Machine-learning estimates, not calculations

1. rutile GeO2 (P42/mnm), Ag on Ge's site next to Mg on Ge's site: ML-estimated HSE06 (remark: shallow levels aren't counted) trap level Et − Ev (3−/4−) 2.49 eV
2. zinc-blende GaAs, H-Ge pair (H_i–Ge_Ga): ML-predicted HSE06 association energy (> 0 is attractive) for Ge_Ga^• + H_i′ -> (Ge_Ga-H_i)^× 0.75 eV
3. ZrO2 (P4_2/nmc), interstitial Ni (Ni_i) diffusion, tetragonal, charge state +2: estimated HSE06 migration barrier 2.39 eV
4. h-BN, Ti-C pair (Ti_B–C_B): ML-estimated HSE06 (remark: shallow levels aren't counted) trap level Et − Ev (−/2−) 5.34 eV